Surrogate-model predictions

α-Al2O3, complex of Te occupying one O site and Li on the Al sublattice at nearest-neighbour separation
functional: surrogate HSE06
complex binding energy for total charge +2: 4.77 eV

alpha-quartz SiO2, complex of a Be atom occupying a Si site and substitutional Sn on the Si sublattice
functional: estimated HSE06
binding energy for Be_Si(-2) + Sn_Si(0) → Be_Si–Sn_Si(-2): 0.3 eV

C in Fd-3m, O_C-Pd_C pair
functional: ML-estimated HSE06
binding energy (positive if they attract) (Fermi level at the valence band's top): 2.58 eV

quartz-type GeO2, Sb substituting for Ge as a nearest neighbour of interstitial Ni
functional: ML-HSE06
binding energy for Sb_Ge(0) + Ni_i(0) + e⁻ → Sb_Ge–Ni_i(-1): 0.75 eV

fluorite CaF2, first-neighbour pair formed by one Lu atom in place of a host Ca atom and the Mn-on-Ca substitution
functional: ML-predicted HSE06
binding energy (positive if they attract) (Lu_Ca(-1) + Mn_Ca(-1) → Lu_Ca–Mn_Ca(-2)): 0.55 eV

hexagonal La2O3, single O interstitial as a nearest neighbour of one Ta atom in place of a host La atom
functional: estimated HSE06
binding energy of the complex formed via Ta_La(-2) + O_i(-2) → Ta_La–O_i(-4): 0.11 eV

wurtzite AlN, Fe occupying one Al site in the first coordination shell of In substituting for Al
functional: ML-estimated HSE06
binding energy (positive if they attract) (Fermi level at mid-gap): 0.01 eV

bromellite (BeO), 1NN complex of one C atom in an interstitial position with one Se atom in place of a host O atom
functional: surrogate HSE06
binding energy for Se_O(0) + C_i(-1) → Se_O–C_i(-1): 1.01 eV

monoclinic ZrO2, one K atom in place of a host Zr atom next to the Ca-on-Zr substitution
functional: ML-estimated HSE06
neutral binding energy: 1.45 eV

bixbyite Sc2O3, nearest-neighbor pair of a V_Sc vacancy and a Ta_Sc substitution
functional: ML-estimated HSE06
binding energy (positive if they attract) (between neutral defects): 6.98 eV

cubic BN, Sb_B substitutional defect next to a single Mg atom replacing B
functional: ML-predicted HSE06
binding energy of the pair in charge state 0: 0.93 eV

β-Ga2O3 in C2/m, B on Ga's site next to interstitial Fe
functional: ML-estimated HSE06
energy gain upon B_Ga(0) + Fe_i(+1) → B_Ga–Fe_i(+1): 0.6 eV

rhombohedral LaAlO3, first-neighbour pair formed by N at a site normally held by O and interstitial Ni
functional: surrogate HSE06
binding energy (positive if they attract) (Fermi level at the valence band's top): -1.61 eV

wurtzite GaN, Y occupying one Ga site and one Be atom in place of a host Ga atom side by side
functional: estimated HSE06
binding energy (positive if they attract) (Be_Ga(-1) + Y_Ga(0) → Be_Ga–Y_Ga(-1)): 0.2 eV

2H-MoS2 in P63/mmc, interstitial Be next to interstitial O
functional: ML-predicted HSE06
binding energy (attraction positive) for Be_i(+1) + O_i(0) → Be_i–O_i(+1): 0.32 eV

zinc-blende GaSb, H_i defect paired with Sn substituting for Ga at nearest-neighbour distance
functional: estimated HSE06
binding energy (positive if they attract) (Fermi level at mid-gap): 0.29 eV

o-HfO2 in Pca21, B-on-Hf substitution with Be on the Hf sublattice as its nearest neighbour
functional: ML-HSE06
pair binding energy (B_Hf(0) + Be_Hf(0) → B_Hf–Be_Hf(0)): 1.52 eV

wurtzite ZnO, Cu on Zn's site next to Ta on Zn's site
functional: ML-HSE06
stabilization energy of the pair in Cu_Zn(0) + Ta_Zn(+1) + e⁻ → Cu_Zn–Ta_Zn(0): 0.63 eV

3C-SiC, first-neighbour pair formed by Al at a site normally held by Si and the Al_Si substitutional defect
functional: ML-HSE06
binding energy (positive if they attract) (Al_Si(-1) + Al_Si(0) → Al_Si–Al_Si(-1)): 0.12 eV

bixbyite In2O3, complex of one Ca atom in place of a host In atom and N substituting for O at nearest-neighbour separation
functional: ML-estimated HSE06
energy released by the reaction Ca_In(-1) + N_O(+4) → Ca_In–N_O(+3): 1.99 eV

zinc-blende InP in F-43m, vacancy on the P site next to an extra, interstitial Fe atom
functional: ML-predicted HSE06
defect-pair binding energy for v_P(-1) + Fe_i(+1) → v_P–Fe_i(0): 1.41 eV

SiGe, ordered as zinc blende (the real alloy is random), interstitial Fe immediately neighbouring an interstitial Na atom
functional: ML-HSE06
energy lowering upon pairing, Fe_i(0) + Na_i(+1) → Fe_i–Na_i(+1): 0.18 eV

zinc-blende GaAs, B substituting for Ga immediately neighbouring a single Ba atom replacing Ga
functional: ML-estimated HSE06
complex binding energy, B_Ga(0) + Ba_Ga(0) → B_Ga–Ba_Ga(0): 0.55 eV

rutile TiO2, magnesium-on-titanium substitution adjacent to interstitial vanadium
functional: surrogate HSE06
binding energy of the complex (positive means attraction) for Fermi level at the host's own trapped hole's level: 0.55 eV

MgO in Fm-3m, Ti on the Mg sublattice directly beside one Li atom in an interstitial position
functional: ML-estimated HSE06
fixed-charge binding energy for Ti_Mg(0) + Li_i(+1) → Ti_Mg–Li_i(+1): 0.24 eV

tungstenite (WS2) in P63/mmc, Li on the W sublattice paired with one B atom in place of a host W atom at nearest-neighbour distance
functional: ML-predicted HSE06
binding energy for E_F pinned at the conduction band's bottom: -1.62 eV

diamond-cubic Ge in Fd-3m, Zn on Ge's site next to interstitial H
functional: surrogate HSE06
stabilization energy of the pair in Zn_Ge(-2) + H_i(+1) → Zn_Ge–H_i(-1): 1.1 eV

Si (silicon), vanadium interstitial defect complexed with Pd at a substitutional site
functional: estimated HSE06
pairing energy (positive = bound) for Pd_Si^× + vanadium_i^•• ⇌ (Pd_Si-vanadium_i)^••: 0.86 eV

litharge-type SnO, N on O's site next to interstitial H
functional: estimated HSE06
complex binding energy for total charge 0: 1 eV

crystalline InGaZnO4, with Ga and Zn ordered in rows, nearest-neighbor pair of La on the Zn site and As replacing a Zn atom
functional: ML-estimated HSE06
binding energy of the complex formed via As_Zn(+1) + La_Zn(+1) → As_Zn–La_Zn(+2): -0.11 eV

bixbyite Y2O3, indium on the yttrium site next to sulfur substituting for oxygen
functional: ML-estimated HSE06
stabilization energy of the pair in In_Y(-2) + S_O(0) → In_Y–S_O(-2): 0.85 eV

CuAu-type InGaAs2, complex of Nb substituting for Ga and a vacancy on the In site, an ordered alloy
functional: ML-HSE06
binding energy of the -1 complex: 0.97 eV